Machine-learning estimates, not calculations

| compound | symmetry | case | theory | result |
|---|---|---|---|---|
| m-hafnium(IV) oxide | - | oxygen-beryllium pair (O_i–Be_Hf) | ML-DFT-HSE06 | complex binding energy (positive if bound) for (Be_Hf-O_i)⁻ from Be_Hf⁻ + O_i⁰ 1.49 eV |
| 4H-carborundum | P6_3mc | chlorine-chlorine pair (Cl_C–Cl_C) | ML-predicted DFT-HSE06 | complex binding energy (positive if bound) for E_F at the CBM 0.63 eV |